Learned estimates of DFT results for known or invented materials (not calculations)

Bi2Se2Te in R3m, F on Te's site, in the growth that favours it most / ML-r2SCAN+rVV10 with HSE06 band edges (remark: further charges may be stable) / energy of formation for net charge 0 with the electron chemical potential at the VBM 1.09 eV
ZnSiAsP in #9, Li_Zn, in the growth that favours it most / ML-r2SCAN with HSE06 band edges (remark: further charges may be stable) / energy of formation for net charge 0 with the electron chemical potential at the VBM 1.19 eV
TmAgSe2 in P212121, O on Se's site, in the growth that favours it most / ML-r2SCAN with HSE06 band edges (remark: further charges may be stable) / energy of formation for net charge 0 with the electron chemical potential at the VBM 1.26 eV
AgYSeS in Cc, Se vacancy, in the growth that favours it most / ML-r2SCAN+rVV10 with HSE06 band edges (remark: further charges may be stable) / energy of formation for net charge 0 with the electron chemical potential at the VBM 2.76 eV
SnKBr2F in #11, O_F, in the growth that favours it most / ML-r2SCAN with HSE06 band edges (remark: further charges may be stable) / energy of formation for net charge 0 with the electron chemical potential at the VBM 1.28 eV
MgBe2Se3 in Cmc21, Al on Be's site, in the growth that favours it most / ML-r2SCAN+rVV10 with HSE06 band edges (remark: further charges may be stable) / energy of formation for net charge 0 with the electron chemical potential at the VBM 1.74 eV
KCuS in Pnma, interstitial H, in the growth that favours it most / ML-r2SCAN+rVV10 with HSE06 band edges (remark: further charges may be stable) / energy of formation for net charge 0 with the electron chemical potential at the VBM 1.77 eV
SnCd2SiP4 in #82, Li_Cd, in the growth that favours it most / ML-r2SCAN with HSE06 band edges (remark: further charges may be stable) / energy of formation for net charge 0 with the electron chemical potential at the VBM 1.23 eV
GaTeCl in Pnnm, Si on Ga's site, in the growth that favours it most / ML-r2SCAN+rVV10 with HSE06 band edges (remark: further charges may be stable) / energy of formation for net charge 0 with the electron chemical potential at the VBM 1.69 eV
SnIn2O5 in #63, Zr_In, in the growth that favours it most / ML-r2SCAN with HSE06 band edges (remark: further charges may be stable) / energy of formation for net charge 0 with the electron chemical potential at the VBM -0.07 eV
Ge2SeS in #26, As_S, in the growth that favours it most / ML-r2SCAN+rVV10 with HSE06 band edges (remark: further charges may be stable) / energy of formation for net charge 0 with the electron chemical potential at the VBM 1.03 eV
TlSeO4 in #5, Cl_O, in the growth that favours it most / ML-r2SCAN with HSE06 band edges (remark: further charges may be stable) / energy of formation for net charge 0 with the electron chemical potential at the VBM 1.77 eV
L21 HfFe2Si, Ga_Si, in the growth that favours it most / ML-r2SCAN with HSE06 band edges (remark: further charges may be stable) / energy of formation for net charge 0 with the electron chemical potential at the VBM 0.63 eV
Pt3Nb2Se8 in #55, O_Se, in the growth that favours it most / ML-r2SCAN with HSE06 band edges (remark: further charges may be stable) / energy of formation for net charge 0 with the electron chemical potential at the VBM 1.19 eV
Cu2BiLaO2Se2 in #99, F_O, in the growth that favours it most / ML-r2SCAN with HSE06 band edges (remark: further charges may be stable) / energy of formation for net charge 0 with the electron chemical potential at the VBM 1.30 eV
Sn2Sc2O7 in C2/m, interstitial Sn, in the growth that favours it most / ML-r2SCAN with HSE06 band edges (remark: further charges may be stable) / energy of formation for net charge 0 with the electron chemical potential at the VBM 4.17 eV
Cu2ZnGeTe4 in R3, Cu vacancy, in the growth that favours it most / ML-r2SCAN with HSE06 band edges (remark: further charges may be stable) / energy of formation for net charge 0 with the electron chemical potential at the VBM 0.27 eV
CdMg5O6 in #12, Cl_O, in the growth that favours it most / ML-r2SCAN with HSE06 band edges (remark: further charges may be stable) / energy of formation for net charge 0 with the electron chemical potential at the VBM 5.15 eV
double perovskite MoMgSr2O6 in #87, Sr_Mg, in the growth that favours it most / ML-r2SCAN with HSE06 band edges (remark: further charges may be stable) / energy of formation for net charge 0 with the electron chemical potential at the VBM 2.45 eV
InSe in R3m, Sb on Se's site, in the growth that favours it most / ML-r2SCAN+rVV10 with HSE06 band edges (remark: further charges may be stable) / energy of formation for net charge 0 with the electron chemical potential at the VBM 1.33 eV
CoAs3 in #204, O_As, in the growth that favours it most / ML-r2SCAN with HSE06 band edges (remark: further charges may be stable) / energy of formation for net charge 0 with the electron chemical potential at the VBM 2.27 eV
MgSiO3 in #15, C_O, in the growth that favours it most / ML-r2SCAN with HSE06 band edges (remark: further charges may be stable) / energy of formation for net charge 0 with the electron chemical potential at the VBM 4.45 eV
CaCo2O4 in Pnma, Cl on O's site, in the growth that favours it most / ML-r2SCAN with HSE06 band edges (remark: further charges may be stable) / energy of formation for net charge 0 with the electron chemical potential at the VBM 3.77 eV
BaNaSbOSe2 in P21/m, Na vacancy, in the growth that favours it most / ML-r2SCAN with HSE06 band edges (remark: further charges may be stable) / energy of formation for net charge 0 with the electron chemical potential at the VBM 1.19 eV